Estimates for ideal, clean interfaces

With ML-predicted r2SCAN+rVV10, we obtain for cubic C(110) with a hcp Lu(0001) overlayer (remark: this method failed a lab check: work of separation) a work per unit area to separate the interface into two free surfaces of 4.8 J/m2.